Values estimated by a neural network for real and hypothetical materials (not first-principles results):

## BeAl₂O₄ [I4̄2m, No. 121], (103) face
ML-r²SCAN results
ionization potential: 7.1 eV

## Cs₂RbVO₄ [P2₁/m, No. 11], (120) face
ML-r²SCAN results
ionization potential: 4.0 eV

## RbNb₃O₈ [P2₁/m, No. 11], (001) face
ML-r²SCAN results
ionization potential: 6.0 eV

## BaZrO₃ [P6₃/mmc, No. 194], (101̄0) face
ML-r²SCAN results
ionization potential: 4.4 eV

## Li₄Y₃BiS₈ [R3̄m, No. 166], (0001) face
ML-r2SCAN+D4 results
ionization potential: 4.8 eV

## Cs₂Po₂S [P2₁, No. 4], (001) face
ML-r2SCAN+rVV10 results
ionization potential: 3.5 eV

## CaGa₂Se₄ [P2₁/c, No. 14], (120) face
ML-r²SCAN results
ionization potential: 5.7 eV

## Ba₂₄HgHf₅O₃₆ [P1̄, No. 2], (001) face
ML-r²SCAN results
ionization potential: 3.1 eV

## Sm₂Se₂S [P3̄m1, No. 164], (011̄1) face
ML-r2SCAN+rVV10 results
remark: 4f levels left out
ionization potential: 5.6 eV

## ordered ZnS₀.₂Se₀.₈ [I4̄, No. 82], (100) face
ML-r2SCAN+rVV10 results
ionization potential: 6.0 eV

## Pb₂NdBr₂F₅ [C2/m, No. 12], (010) face
ML-r²SCAN results
remark: 4f levels left out
ionization potential: 7.3 eV

## Ag₂SiTeSe₂ [Imm2, No. 44], (101) face
ML-r2SCAN+rVV10 results
ionization potential: 5.4 eV

## Ag₂Ti₅O₁₁ [P2₁/m, No. 11], (100) face
ML-r2SCAN+U+rVV10 results
ionization potential: 6.2 eV

## Ca4TiSb4 [P4/m], (310) surface
ML-r²SCAN results
ionization potential: 3.8 eV

## LiCeSe₂ [R3̄m, No. 166], (101̄4) face
ML-r²SCAN results
ionization potential: 3.9 eV

## MgC2O4 [P21/c], (011) surface
ML-r2SCAN+U results
ionization potential: 7.6 eV

## TcSb₄ [Cc, No. 9], (010) face
ML-r²SCAN results
ionization potential: 4.7 eV

## BaSrCrF₇ [P2₁/c, No. 14], (110) face
ML-r2SCAN+U results
ionization potential: 6.2 eV

## RbZr₂N₃ [I4/mmm, No. 139], (101) face
ML-PBEsol results
ionization potential: 2.8 eV

## Sr₃HfZr₂O₉ [P3̄m1, No. 164], (101̄0) face
ML-r²SCAN results
ionization potential: 5.7 eV

## Sr2Ta2O7 [Fd-3m], (211) surface
ML-r²SCAN results
ionization potential: 4.7 eV

## CaBeF₄ [Cmcm, No. 63], (010) face
ML-r2SCAN+rVV10 results
ionization potential: 9.3 eV

## SnTa₂O₆ [P1̄, No. 2], (010) face
ML-r²SCAN results
ionization potential: 5.6 eV

## Mg₂AuO₂Cl [R3̄m, No. 166], (0001) face
ML-r²SCAN results
ionization potential: 6.5 eV

## TlSr₂NbO₆ [R3̄m, No. 166], (011̄2) face
ML-r²SCAN results
ionization potential: 5.1 eV

## ZnFeRhO₄ [Imma, No. 74], (110) face
ML-r2SCAN+U results
ionization potential: 5.0 eV

## Rb₂CdGeTe₄ [C2/c, No. 15], (001) face
ML-r2SCAN+rVV10 results
ionization potential: 4.5 eV

## CPS₂F₅ [P1̄, No. 2], (001) face
ML-r2SCAN+rVV10 results
ionization potential: 7.2 eV

## NdSc₃Fe₄O₁₂ [Pm, No. 6], (001) face
ML-r2SCAN+U results
remark: 4f levels left out
ionization potential: 5.7 eV

## Mo6TeSe5S6 [C2/m], (001) surface
ML-r2SCAN+D4 results
ionization potential: 5.3 eV

## Pb₂Mg(BO₃)₂ [C2/c, No. 15], (111) face
ML-r²SCAN results
ionization potential: 5.4 eV

## MnSbO4 [P2/c], (001) surface
ML-r²SCAN results
ionization potential: 6.5 eV